Machine-learning estimates for materials that may not exist (not calculations):

Within ML-r²SCAN+rVV10, Cs₁₈Ti₄O₁₇ (P42₁2, tetragonal) is found to have a rigidity modulus of 10.0 GPa.

Within ML-r²SCAN+rVV10, BiHfS3Cl (Pnma) is found to have a rigidity modulus of 19.5 GPa.

Within ML-r²SCAN+rVV10, Ge₃H₁₀Br₃HgN (P2₁/c, monoclinic) is found to have a rigidity modulus of 4.63 GPa.

Ba₂SrIr (Immm, orthorhombic) was studied in ML-r²SCAN+rVV10, where its rigidity modulus equals 8.6 GPa.

SrY5S6 (C2/m) was studied in ML-r²SCAN, where its rigidity modulus equals 50 GPa.

ScSe₃ (P2₁/m, monoclinic) was studied in ML-r²SCAN+rVV10, where its rigidity modulus equals 18.8 GPa.

Within ML-r²SCAN+U, Ba3Al2VO8 (P-3m1) is found to have a rigidity modulus of 57 GPa.

Ti₂Te₃S (P3̄m1, trigonal) was studied in ML-r²SCAN+rVV10, where its rigidity modulus equals 20.2 GPa.

PmY₃Tl₃Ga₃Te₁₂ (P2₁/c, monoclinic) was studied in ML-r²SCAN+rVV10, where its rigidity modulus equals 15.9 GPa.

In₂SnS₄ (Cmcm, orthorhombic) was studied in ML-r²SCAN, where its rigidity modulus equals 28.0 GPa.

Mg₃In₄Sn (C2/m, monoclinic) was studied in ML-r²SCAN, where its rigidity modulus equals 10.7 GPa.

AgGe₃Te₄ (Pm, monoclinic) was studied in ML-r²SCAN, where its rigidity modulus equals 16.9 GPa.

Within ML-r²SCAN+rVV10, AgCuZnSiS₄ (I4̄, tetragonal) is found to have a rigidity modulus of 27.9 GPa.

Within ML-r²SCAN, KNa₃P₂W₂O₁₂ (R3̄m, rhombohedral) is found to have a rigidity modulus of 60 GPa.

Within ML-r²SCAN+rVV10, Cd8Mg3PdO12 (P1) is found to have a rigidity modulus of 45.5 GPa.

Ti₅MnB₄Pd₂C₅ (Pm, monoclinic) was studied in ML-PBEsol, where its rigidity modulus equals 144 GPa.